Values estimated by a neural network for known or invented materials:

CuRu2Ga5 (space group C2/m) | ML-r²SCAN | λ × ρ_0 26.3 ×10⁻¹⁶ Ω m²
CdPa2F11 (space group Ibam) | ML-r²SCAN | λ × ρ_0 219 ×10⁻¹⁶ Ω m²
Sc2Ti4Zn5 (space group Fmmm) | ML-r²SCAN | λ × ρ_0 33.8 ×10⁻¹⁶ Ω m²
Ti2Zn3 (space group C2/c) | ML-r²SCAN | λ × ρ_0 23.4 ×10⁻¹⁶ Ω m²
YTi2CoPd (space group I4mm) | ML-r²SCAN | λ × ρ_0 15.6 ×10⁻¹⁶ Ω m²
TiW2C2 (space group C2/c) | ML-r²SCAN | λ × ρ_0 13.9 ×10⁻¹⁶ Ω m²
Mg2NiSi (space group P6_3/mmc) | ML-r²SCAN | λ × ρ_0 15.4 ×10⁻¹⁶ Ω m²
Ca3GeS (space group Cmcm) | ML-r2SCAN+rVV10 | λ × ρ_0 68 ×10⁻¹⁶ Ω m²
Sc2GaSb (space group Cmcm) | ML-r²SCAN | λ × ρ_0 33.9 ×10⁻¹⁶ Ω m²
Mg2RhAl2 (space group Cmmm) | ML-r²SCAN | λ × ρ_0 13.3 ×10⁻¹⁶ Ω m²
Ac2Y9Al6TlIn4 (space group Fmmm) | ML-r²SCAN | λ × ρ_0 37.9 ×10⁻¹⁶ Ω m²
Ba2As6Pt3Rh (space group P4/m) | ML-r²SCAN | λ × ρ_0 28.9 ×10⁻¹⁶ Ω m²